Estimates, from a fitted model

For each compound: ML-estimated band gap [eV]; ML-estimated thermal conductivity [W/(cm K)]; ML-estimated temperature of fusion [K]; ML-estimated Debye θ [kelvins]; ML-estimated relative permittivity
In2S0.03Se2.97 = 1.73 0.0119 1100 179 14
Cs2TaAgSe4 = 2.29 0.0057 1100 116 7.2
KGa2TaSe1.85S0.15 [I-4m2] = 0.73 0.0326 1300 207 13
Ag1.99Se0.05Te0.95 = 0.18 0.00279 1100 150 20
CdAg2Te2 = 0.88 0.00376 1000 140 17
Sc0.49Ta0.51N = 0.82 0.377 3100 598 21
Ag3Te2Zn = 0.67 0.00332 1100 152 18
Ta2Ag3PSe11 [Cc] = 1.27 0.0065 960 154 12
Cs1.25Rb3.75SiP3 = 1.64 0.0066 950 154 11
KZn4As3O12 [Pccn] = 4.00 0.0231 1300 350 8
La0.6Pr1.4GeBr2 = 0.43 0.0100 1400 194 18
NaYTe2 = 2.29 0.0198 1600 206 14
Al2Co3Ge3O12 = 3.48 0.0437 1800 624 10
Cu7MgS5I = 1.82 0.0085 1300 250 11
Nd3W0.96Ir0.04Cl3O6 = 3.40 0.0149 1700 338 19
Rb2In0.9Rh0.1TlBr6 = 2.29 0.00324 680 119 11